Properties predicted by machine learning for possibly hypothetical materials

We ran ML-DFT-r2SCAN on Sb2Te3AsSe3 (Cmcm, orthorhombic) and found that its elastic constant (C44) is 7.7 GPa.